| Formula | Symmetry | System | Method | Remark | Result |
|---|---|---|---|---|---|
| orthorhombic Cu3Pd12Sn | Pbcm | - | ML-r2SCAN | - | bulk modulus 175 GPa |
| a-As–Se (4 at.% As and 96 at.% Se) | - | - | ML-r2SCAN+rVV10 | a learned potential made the glass | formation energy 0.1 eV/atom |
| YIr2 contact on AlSb(110) | - | - | ML-r2SCAN with HSE06 band edges | this method failed a lab check | electron barrier 0.8 eV |
| rhombohedral O12RhScW3 | R-3 | (10-11) facet, from the bulk band edges | ML-r2SCAN | - | ionization energy 7.3 eV |